Estimated by a model fitted to DFT

Calculations on Fm-3m ZrB12(110) on Cc Cu2SiS3(010) with ML-predicted r2SCAN+rVV10 (remark: this method failed a lab check: work of separation) yield a work per unit area to separate the interface into two free surfaces of 2.33 J/m^2. With ML-predicted r2SCAN+rVV10, we obtain for I4/m Ta4N5(100) on P4/mmm Ba2Nb5O9(001) a work per unit area to separate the interface into two free surfaces of 1.88 J/m^2. With ML-predicted r2SCAN+rVV10, we obtain for cubic Ag (110)/cubic HoTl (100) a work per unit area to separate the interface into two free surfaces of 2.48 J/m^2. With ML-predicted r2SCAN+rVV10, we obtain for Fm-3m La(110) on F-43m LuNiSb(110) (remark: this method failed a lab check: work of separation) a work per unit area to separate the interface into two free surfaces of 2.13 J/m^2. Calculations on cubic ZrO2 (111)/rhombohedral CrBr3 (0001) with ML-predicted r2SCAN+rVV10 yield a work per unit area to separate the interface into two free surfaces of 0.33 J/m^2. Calculations on P63/mmc Lu(0001) on R-3m RbYS2(11-20) with ML-predicted r2SCAN+rVV10 (remark: this method failed a lab check: work of separation) yield a work per unit area to separate the interface into two free surfaces of 1.27 J/m^2. Calculations on cubic PrHg (111)/cubic HfW2 (111) with ML-predicted r2SCAN+rVV10 yield a work per unit area to separate the interface into two free surfaces of 3.68 J/m^2. Calculations on La(001) on LaAlO3(10−14) (rhombohedral perovskite structure) with ML-predicted r2SCAN+rVV10 (remark: this method failed a lab check: a work of adhesion's change between two substrates) yield a reversible work per unit area to separate the interface into two free surfaces of 1.52 J/m^2. With ML-predicted r2SCAN+rVV10, we obtain for the interface between Li (110) and baddeleyite-type HfO2 (−111) (remark: this method failed a lab check: a work of adhesion's change between two substrates) a reversible work per unit area to separate the interface into two free surfaces of 1.27 J/m^2. Calculations on Pm-3m Ti3AlC(100) on Cmcm ZrSi2(001) with ML-predicted r2SCAN+rVV10 yield a work per unit area to separate the interface into two free surfaces of 3.02 J/m^2. With ML-predicted r2SCAN+rVV10, we obtain for cubic Ir (110)/trigonal Mg3Sb2 (10-11) (remark: this method failed a lab check: work of separation) a work per unit area to separate the interface into two free surfaces of 2.99 J/m^2. With ML-predicted r2SCAN+rVV10, we obtain for the interface between Na (110) and rutile-type GeO2 (101) (remark: this method failed a lab check: a work of adhesion's change between two substrates) a reversible work per unit area to separate the interface into two free surfaces of 2.66 J/m^2. Calculations on cubic Rh (100)/orthorhombic Ru2Si (001) with ML-predicted r2SCAN+rVV10 yield a work per unit area to separate the interface into two free surfaces of 4.84 J/m^2. With ML-predicted r2SCAN+rVV10, we obtain for P42/mnm V8N(100) on P63/mmc Hf2S(0001) a work per unit area to separate the interface into two free surfaces of 4.44 J/m^2. With ML-predicted r2SCAN+rVV10, we obtain for orthorhombic PdSi (101)/trigonal CaZn2As2 (0001) (remark: this method failed a lab check: work of separation) a work per unit area to separate the interface into two free surfaces of 1.37 J/m^2. With ML-predicted r2SCAN+rVV10, we obtain for cubic GeTe (100)/cubic LuNiSb (100) a work per unit area to separate the interface into two free surfaces of 1.88 J/m^2.